# Machine-learning estimates for real and hypothetical materials (not simulated directly)

crystal & functional & remark & work of separation [J/m²] \\
\hline
Fe(110) on Nb2C(01−11) (anti-CdI2 structure) & ML-r2SCAN+rVV10 & this method failed a lab check & 4.09 \\
Ir(001) in contact with IrSi(011) (MnP structure) & ML-r2SCAN+rVV10 & this method failed a lab check & 4.52 \\
TiN(001) in contact with PbO(001) (litharge structure) & ML-r2SCAN+rVV10 & this method failed a lab check & 0.41 \\
TiAl(101) in contact with TaN-terminated Ta2N(11−21) (ε-Fe2N structure) & ML-r2SCAN+rVV10 & this method failed a lab check & 3.77 \\
Al(111) in contact with Pt2Si(101) (ThH2 structure) & ML-r2SCAN+rVV10 & this method failed a lab check & 2.74 \\
Be(0001) in contact with V-terminated VB2(0001) (aluminium diboride structure) & ML-r2SCAN+rVV10 & this method failed a lab check & 4.81 \\
In(101) in contact with MoB(112) (α-MoB structure) & ML-r2SCAN+rVV10 & this method failed a lab check & 2.06 \\
Pd(001) in contact with Bi2O3(010) (bismite structure) & ML-r2SCAN+rVV10 & this method failed a lab check & 1.11 \\
Ni(001) in contact with Mo-terminated MoC(0001) (tungsten carbide structure) & ML-r2SCAN+rVV10 & this method failed a lab check & 5.24 \\
Ir(001) on KCl(001) (rock salt structure) & ML-r2SCAN+rVV10 & this method failed a lab check & 0.54 \\
Pd(111) in contact with HfO2(−111) (baddeleyite structure) & ML-r2SCAN+rVV10 & this method failed a lab check & 1.32 \\
Au(111) on LaInO3(010) (orthorhombic perovskite structure) & ML-r2SCAN+rVV10 & this method failed a lab check & 1.47 \\
TiAl(101) in contact with Nb2O5(111) (B-type pentoxide structure) & ML-r2SCAN+rVV10 & this method failed a lab check & 2.19 \\
CuAu(101) in contact with La2O3(0001) (A-type sesquioxide structure) & ML-r2SCAN+rVV10 & this method failed a lab check & 0.91 \\
Ni(111) in contact with Al2SiO5(101) (andalusite structure) & ML-r2SCAN+rVV10 & this method failed a lab check & 0.96 \\
RuAl(110) in contact with Li2SiO3(100) (lithium metasilicate structure) & ML-r2SCAN+rVV10 & this method failed a lab check & 0.55 \\
Pt(111) in contact with SiO2(111) (α-cristobalite structure) & ML-r2SCAN+rVV10 & this method failed a lab check & 0.68 \\
CuZn(110) in contact with W2C(101) (ζ-Fe2N structure) & ML-r2SCAN+rVV10 & this method failed a lab check & 3.18 \\
Au(001) in contact with Ta2O5(110) (B-type pentoxide structure) & ML-r2SCAN+rVV10 & this method failed a lab check & 0.78 \\
Zr(0001) on Mg-ended KMgF3(001) (cubic perovskite structure) & ML-r2SCAN+rVV10 & this method failed a lab check & 0.84 \\
La(111) in contact with ZnWO4(010) (wolframite structure) & ML-r2SCAN+rVV10 & this method failed a lab check & 2.10 \\
W(110) in contact with Na2O(111) (antifluorite structure) & ML-r2SCAN+rVV10 & this method failed a lab check & 0.61 \\
W(110) in contact with TiSi2(010) (C49 structure) & ML-r2SCAN+rVV10 & this method failed a lab check & 4.47 \\
Al(001) in contact with SrO-terminated SrTiO3(001) (cubic perovskite structure) & ML-r2SCAN+rVV10 & this method failed a lab check & 1.00 \\